ML-r2SCAN+rVV10 with HSE06 band edges gives Ag(001) on Al-terminated γ-LiAlO2-type LiAlO₂(101) an n-type barrier height of 3.3 eV.

ML-r2SCAN with HSE06 band edges predicts that the ZrNi₂Si₂/ZnTe(110) interface (remark: this method failed a lab check) has an n-type barrier height of 1.1 eV.